Machine-learning estimates, not calculations

At the ML-estimated r2SCAN+rVV10 level, Fm-3m K2SnCl6(110) on Fd-3m Ge(111) shows a work per unit area to separate the interface into two free surfaces of 0.4 J m⁻². At the ML-estimated r2SCAN+rVV10 level, CrB-type tantalum monoboride (010) on top of hexagonal LaCu$_2$(0001) shows a work per unit area to separate the interface into two free surfaces of 4.1 J m⁻². According to ML-estimated r2SCAN+rVV10, I4/mcm TiSb2(110) on P63/mmc Pm(0001) has a work per unit area to separate the interface into two free surfaces of 2.3 J m⁻². According to ML-estimated r2SCAN+rVV10, cubic scandium monosulfide (100) on top of tetragonal CoPt(001) has a work per unit area to separate the interface into two free surfaces of 2.6 J m⁻². At the ML-estimated r2SCAN+rVV10 level, oP$_{10}$-CrB$_4$(001) on top of hexagonal cadmium(0001) shows a work per unit area to separate the interface into two free surfaces of 1.9 J m⁻². According to ML-estimated r2SCAN+rVV10, I4/mcm Ta2B(101) on P63/mmc MoTe2(0001) (remark: this method failed a lab check: work of separation) has a work per unit area to separate the interface into two free surfaces of 1.4 J m⁻². According to ML-estimated r2SCAN+rVV10, tetragonal PZT 50/50 (110) [perovskite (100)] on top of orthorhombic strontium pyrotantalate (010) has a work per unit area to separate the interface into two free surfaces of 1.3 J m⁻². At the ML-estimated r2SCAN+rVV10 level, tetragonal tungsten monoboride (001) on top of trigonal SrMg$_2$Bi$_2$(10-11) (remark: this method failed a lab check: work of separation) shows a work per unit area to separate the interface into two free surfaces of 1.2 J m⁻².